Approximate values from a learned model for known or invented materials

When non-crystalline In<sub>2</sub>O<sub>3</sub>-doped Ga<sub>2</sub>O<sub>3</sub> (16 mol% In<sub>2</sub>O<sub>3</sub>) is calculated with ML-r2SCAN+rVV10 (remark: a learned potential made the glass), the formation energy E<sub>f</sub> is -1.97 eV atom⁻¹.